Formula  Symmetry  Case  Theory  Conduction band minimum below the vacuum level [eV]
orthorhombic lanthanum scandium telluride (LaScTe3)  Pnma  (101)-oriented surface, from the bulk band edges  ML-HSE  4.2
monoclinic Na2GeTe3  Cc  (010)-oriented surface, from the bulk band edges  ML-r²SCAN+rVV10  3.9
tetragonal ordered Mg0.5Cd0.5S  I-42d  (102)-oriented surface, from the bulk band edges  ML-HSE  3.8
orthorhombic magnesium tin phosphide (MgSnP2)  Pna21  (100)-oriented surface, from the bulk band edges  ML-r²SCAN  3.7
monoclinic Ag2CdSiTe2S2  C2  (110)-oriented surface, from the bulk band edges  ML-HSE  4.2
cubic Ba2NF  Fd-3m  (210)-oriented surface, from the bulk band edges  ML-r²SCAN  0.7
Cs2PbCl6  Fm-3m  (331) surface, from the bulk band edges  ML-r²SCAN+rVV10  6.2
triclinic ordered AgYTe1.5S0.5  P-1  (1-10)-oriented surface, from the bulk band edges  ML-r²SCAN+rVV10  4.1
rhombohedral silver bismuth zirconium sulfide (Ag3Bi3ZrS8)  R-3m  (0001)-oriented surface, from the bulk band edges  ML-r²SCAN+rVV10  3.8
rhombohedral lithium scandium oxide (LiScO2)  R-3m  (10-11)-oriented surface, from the bulk band edges  ML-HSE  0.5
monoclinic copper hafnium selenide (Cu2HfSe3)  C2/m  (40-1)-oriented surface, from the bulk band edges  ML-r²SCAN  4.3
hexagonal cerium mercury chromium sulfide (Ce3HgCrS7)  P63  (10-10)-oriented surface, from the bulk band edges  ML-HSE  3.9
hexagonal cesium uranium sulfide (Cs2U2S5)  P63  (11-20)-oriented surface, from the bulk band edges  ML-r²SCAN  3.3
monoclinic AgVP2O6  P2/c  (010)-oriented surface, from the bulk band edges  ML-HSE  3.7
monoclinic ordered Sn0.5Ge0.5Se  Cm  (001)-oriented surface, from the bulk band edges  ML-HSE  3.8
tetragonal Ba2Hg2OSe2F2  I4/mmm  (101)-oriented surface, from the bulk band edges  ML-HSE  3.2
orthorhombic LiRhGeO4  Imma  (010)-oriented surface, from the bulk band edges  ML-HSE  3.1
orthorhombic BaLaBO4  P212121  (001)-oriented surface, from the bulk band edges  ML-HSE  -1.2
monoclinic NiSb2Se4  C2/m  (10-1)-oriented surface, from the bulk band edges  ML-r²SCAN  4.5
rhombohedral cesium lithium aluminum hydride (Cs2LiAlH6)  R-3m  (0001)-oriented surface, from the bulk band edges  ML-r²SCAN  -0.2
orthorhombic PtOBr2  Pca21  (010)-oriented surface, from the bulk band edges  ML-HSE  6.0
Na2S  Fm-3m  (331) surface, from the bulk band edges  ML-HSE  1.5
trigonal InTiSbO6  P-31c  (10-12)-oriented surface, from the bulk band edges  ML-r²SCAN  5.0
Ra2LaRuO6  Fm-3m  (100) surface, from the bulk band edges  ML-r²SCAN  2.7
orthorhombic magnesium nickel oxide (MgNi3O7)  Pnma  (102)-oriented surface, from the bulk band edges  ML-r²SCAN+U  6.1
monoclinic CaCo2AsPO8  P2  (10-1)-oriented surface, from the bulk band edges  ML-r²SCAN+U  3.5
monoclinic cadmium zinc selenide (Cd2ZnSe3)  Cc  (010)-oriented surface, from the bulk band edges  ML-r²SCAN+rVV10  4.7
tetragonal Bi6Te2S4O3  P4/nmm  (100)-oriented surface, from the bulk band edges  ML-HSE  4.1
Ac3YAg4Se8  R-3m  (10-14) surface, from the bulk band edges  ML-r²SCAN  3.2
monoclinic sodium scandium titanium sulfide (Na2Sc2TiS6)  C2/m  (20-1)-oriented surface, from the bulk band edges  ML-r²SCAN  4.4
orthorhombic MgBrCl  Pnma  (100)-oriented surface, from the bulk band edges  ML-HSE  2.4
monoclinic KZrP2Te7  C2  (001)-oriented surface, from the bulk band edges  ML-r²SCAN  3.9